A pair of C_H and H_C antisite defects in C3H9N9O2 [No. 4] (charge: 0) was studied in ML-r2SCAN meta-GGA, where its energy cost of swapping two nearby atoms equals 0.8 eV.
A pair of C_S and S_C antisite defects in ordered Fe2CSe0.5S0.5 [No. 82] (charge: 0) was studied in ML-r2SCAN meta-GGA, where its energy cost of swapping two nearby atoms equals 2.5 eV.
A pair of Nb_Y and Y_Nb antisite defects in Sr3Y2Nb2Al2O14 [No. 65] (charge: 0) was studied in ML-r2SCAN meta-GGA, where its energy cost of swapping two nearby atoms equals 2.2 eV.
Within ML-r2SCAN meta-GGA, a pair of Rh_Ta and Ta_Rh antisite defects in TaRhGa [No. 62] (charge: 0) is found to have an energy cost of swapping two nearby atoms of 1.4 eV.
A pair of Ga_Pt and Pt_Ga antisite defects in Pt3Ga [No. 221] (charge: 0) was studied in ML-r2SCAN meta-GGA, where its energy cost of swapping two nearby atoms equals 1.3 eV.
A pair of Cr_As and As_Cr antisite defects in CrAs3S6 [No. 182] (charge: 0) was studied in ML-r2SCAN meta-GGA, where its energy cost of swapping two nearby atoms equals 1.7 eV.
A pair of Rh_Ge and Ge_Rh antisite defects in Er2RhGe3 [No. 194] (charge: 0) was studied in ML-r2SCAN meta-GGA, where its energy cost of swapping two nearby atoms equals 1.4 eV.
A pair of Tl_Se and Se_Tl antisite defects in TlGeSe3 [No. 1] (charge: 0) was studied in ML-r2SCAN+rVV10, where its energy cost of swapping two nearby atoms equals 1.8 eV.
Within ML-r2SCAN meta-GGA, a pair of Zn_Ca and Ca_Zn antisite defects in CaMg2Zn [No. 129] (charge: 0) is found to have an energy cost of swapping two nearby atoms of 1.8 eV.
Within ML-r2SCAN meta-GGA, a pair of Mg_In and In_Mg antisite defects in Tb2Mg2In [No. 127] (charge: 0) is found to have an energy cost of swapping two nearby atoms of 0.5 eV.
A pair of Te_Sr and Sr_Te antisite defects in Ba4La2TeSrO12 [No. 12] (charge: 0) was studied in ML-r2SCAN meta-GGA, where its energy cost of swapping two nearby atoms equals 3.6 eV.
Within ML-r2SCAN meta-GGA, a pair of Ba_O and O_Ba antisite defects in Ba3Bi2PbO8 [No. 2] (charge: 0) is found to have an energy cost of swapping two nearby atoms of 5.2 eV.